Formula & Symmetry & System & Method & Remark & Result \\
\hline
GePd & P2₁3, cubic & (100) surface & ML-r²SCAN & - & ΔE_ads(NH₃) at the r²SCAN level -0.7 eV \\
Si(001)/IrTe₂ interface & - & - & ML-r²SCAN & - & interface energy 0.5 J/m² \\
melt-quenched amorphous Ge₅₄Si₂₃Sb₂₃ & - & - & ML-r²SCAN+rVV10 & a learned potential made the glass & gravimetric density 5.1 g/cc \\
NpPS₄ & I4₁/acd, tetragonal & (112) surface & ML-r²SCAN+D4 & - & surface energy γ 0.4 J/m² \\
melt-quenched amorphous Al₀.₃₈Zr₀.₃₅Hf₀.₂₇O₀.₇₇₇N₀.₆₈₉ & - & - & ML-r²SCAN+rVV10 & a learned potential made the glass & gravimetric density 6.1 g/cc \\
ordered Nb₃W₀.₅Mo₀.₅ & Amm2, orthorhombic & - & ML-r²SCAN & - & predicted band gap E_g 0.0 eV \\
c-BN(110)/Pd₃Sn interface & - & - & ML-r²SCAN with HSE06 band edges & this method failed a lab check & barrier height Φ_Bn 2.5 eV \\
As₂Cd₂S₂Sr₃ & Pnnm, orthorhombic & neutral S vacancy (V_S), S-rich & ML-r²SCAN+rVV10 & - & defect formation energy 4.9 eV \\
CdFe₂O₄ & Pnma, orthorhombic & (121) surface & ML-r²SCAN+U & - & surface energy γ 1.2 J/m² \\
C₃Lu₂Ta₂ & C2/m, monoclinic & (101̄) surface & ML-r²SCAN & - & surface energy γ 2.0 J/m² \\
B₄Ni₃O₁₀Zn & P1, triclinic & - & ML-r²SCAN+U & - & electron effective mass m* 19 m0 \\
Cd₆Co₃Fe₇LaO₂₄ & C2/c, monoclinic & - & ML-r²SCAN+U & - & electron effective mass m* 2.5 m0 \\